A fitted model's guesses for possibly hypothetical materials (not first-principles results):

Crystal & Symmetry & Functional & Refractive index n in the crystallographic c direction at λ = 589 nm \\
\hline
barium strontium telluride BaSrTe2 & R-3m, No. 166 & ML-r2SCAN+rVV10 shifted to the HSE06 gap & 2.5 \\
Nd2NiTe4 & P42/ncm & ML-r2SCAN+U shifted to the HSE06 gap & 3.7 \\